Estimated by a model fitted to DFT

film of Fm-3m Co2FeAl (110) on Cc Cu2SnS3 (010) by ML-r2SCAN+rVV10 (remark: this method failed a lab check: work of separation) → work of separation 2.14 J/m²
Mg(0001) on Sr-ended SrZrO3(101) (orthorhombic perovskite structure) by ML-r2SCAN+rVV10 (remark: this method failed a lab check: a work of adhesion's change between two substrates) → work of separation 0.72 J/m²
film of I4_1md NbP (101) on P-3m1 NiTe2 (0001) by ML-r2SCAN+rVV10 → work of separation 1.32 J/m²
film of P4/mmm NbIr (101) on R-3c TeO3 (0001) by ML-r2SCAN+rVV10 (remark: this method failed a lab check: work of separation) → work of separation 5.22 J/m²
film of Fd-3m MgIn2S4 (100) on Fm-3m BaO (100) by ML-r2SCAN+rVV10 → work of separation 0.64 J/m²
film of I4/mcm Mo2B (001) on P4/nmm PbClF (001) by ML-r2SCAN+rVV10 (remark: this method failed a lab check: work of separation) → work of separation 1.13 J/m²
Fm-3m TiN(100) on P6/mmm BaAg5(10-10) by ML-r2SCAN+rVV10 → work of separation 1.15 J/m²
film of R-3m UO2F2 (0001) on I4_1/amd LuVO4 (100) by ML-r2SCAN+rVV10 → work of separation 0.35 J/m²
film of Pnma Ni2Si (101) on P6_3/mmc Ru (10-10) by ML-r2SCAN+rVV10 → work of separation 4.89 J/m²
film of P6_3/mmc La (0001) on P6_222 NbGe2 (10-10) by ML-r2SCAN+rVV10 → work of separation 2.89 J/m²
scheelite-structured HfGeO4 (112) covered by Y (0001) by ML-r2SCAN+rVV10 (remark: this method failed a lab check: a work of adhesion's change between two substrates) → work of separation 3.31 J/m²
film of Pm-3m CoGa (110) on Fm-3m TiC (100) by ML-r2SCAN+rVV10 → work of separation 2.31 J/m²
film of Pnma GeSe (100) on Pnma MoO3 (100) by ML-r2SCAN+rVV10 → work of separation 0.26 J/m²
P4mm BaTiO3(100) on I4/mmm KrF2(112) by ML-r2SCAN+rVV10 → work of separation 1.01 J/m²
fluorite-structured CaF2 (111) covered by K (110) by ML-r2SCAN+rVV10 (remark: this method failed a lab check: a work of adhesion's change between two substrates) → work of separation 0.32 J/m²
R-3m PtCoO2(11-20) on Cmcm Zr3AlN(001) by ML-r2SCAN+rVV10 → work of separation 3.82 J/m²